# Surrogate-model predictions (not calculations)

According to ML-r2SCAN with HSE06 band edges, TiCo3 on GaN(0001) (remark: this method failed a lab check) has an electron barrier of 0.87 eV. According to ML-r2SCAN with HSE06 band edges, the interface between Nb6C5 and CdZnTe2(001) (remark: this method failed a lab check) has an electron barrier of 0.66 eV.